{"formula": "monoclinic CoTaTe₂(112) surface", "sg": "#14", "xc": "an ML model of the study of adsorption in HSE06 (starting from r2SCAN's structures)", "adsorption energy E_ads of CO calculated with the HSE06 hybrid functional [eV]": -1.09}
{"formula": "hexagonal LaAg₄Zn₆(202̄1) surface", "sg": "#187", "xc": "an ML model of the study of adsorption in HSE06 (starting from r2SCAN's structures)", "HSE06 ΔE_ads(H) [eV]": -0.32}
{"formula": "orthorhombic Sr₄GaSn₃(010) surface", "sg": "#25", "xc": "an ML model of the study of adsorption in HSE06 (starting from r2SCAN's structures)", "adsorption energy E_ads of CO calculated with the HSE06 hybrid functional [eV]": -0.80}
{"formula": "tetragonal CsLaS₂(100) surface", "sg": "#141", "xc": "ML-r2SCAN", "ΔE_OH* (r2SCAN) [eV]": 0.60}
{"formula": "monoclinic Na₂PuO₃(101) surface", "sg": "#15", "xc": "an ML model of the study of adsorption in HSE06 (starting from r2SCAN's structures)", "adsorption energy E_ads of CO calculated with the HSE06 hybrid functional [eV]": -0.45}
{"formula": "triclinic PdAg₃Au₈(1̄11) surface", "sg": "#2", "xc": "an ML model of the study of adsorption in HSE06+D4 (starting from r2SCAN's structures)", "energy of adsorption of CO from the D4-corrected HSE06 hybrid functional [eV]": -1.18}
{"formula": "monoclinic Ni₆AuZn₂(201) surface", "sg": "#12", "xc": "ML-RPBE", "RPBE adsorption energy of OH [eV]": 0.08}
{"formula": "monoclinic Ni₂Rh₂Zn(111̄) surface", "sg": "#12", "xc": "ML-RPBE", "energy of carbon adsorption with the revised Perdew–Burke–Ernzerhof (RPBE) functional [eV]": 1.71}
{"formula": "orthorhombic ErCrB₄(100) surface", "sg": "#55", "xc": "an ML model of the study of adsorption in HSE06+D4 (starting from r2SCAN's structures)", "energy of adsorption of OH from the D4-corrected HSE06 hybrid functional [eV]": -2.33}
{"formula": "hexagonal cadmium telluride(101̄0) surface", "sg": "#186", "xc": "an ML model of the study of adsorption in HSE06+D4 (starting from r2SCAN's structures)", "energy of adsorption of CO from the D4-corrected HSE06 hybrid functional [eV]": -0.23}
{"formula": "tetragonal LaNi₂GeP(112) surface", "sg": "#129", "xc": "ML-RPBE", "energy of hydrogen adsorption with the revised Perdew–Burke–Ernzerhof (RPBE) functional [eV]": -0.42}
{"formula": "monoclinic Ti₂Se₃(101̄) surface", "sg": "#11", "xc": "ML-RPBE", "energy of hydrogen adsorption with the revised Perdew–Burke–Ernzerhof (RPBE) functional [eV]": 0.69}
{"formula": "hexagonal ErPt₂Al₃(112̄2) surface", "sg": "#191", "xc": "ML-RPBE", "energy of carbon adsorption with the revised Perdew–Burke–Ernzerhof (RPBE) functional [eV]": 2.32}
{"formula": "Sr5Cl3O", "sg": "P4/mmm", "case": "(001) surface", "xc": "ML-RPBE", "energy of nitrogen adsorption with the revised Perdew–Burke–Ernzerhof (RPBE) functional [eV]": -0.87}
{"formula": "tetragonal BaAu₃Ga₄(101) surface", "sg": "#123", "xc": "ML-RPBE", "RPBE adsorption energy of CO [eV]": -0.39}
{"formula": "tetragonal La₂Pt₄AgP₃(110) surface", "sg": "#115", "xc": "an ML model of the study of adsorption in HSE06 (starting from r2SCAN's structures)", "HSE06 ΔE_ads(H) [eV]": -0.49}